Estimated by a model fitted to DFT

ML-estimated HSE06 gives In on Hf's site next to interstitial Be in monoclinic HfO2 (P21/c) a binding energy of the complex (In(Hf) (q = -1) + Be(i) (q = +2) -> (In(Hf)-Be(i)) (q = +1), energy cost of separating the pair) of 0.84 eV.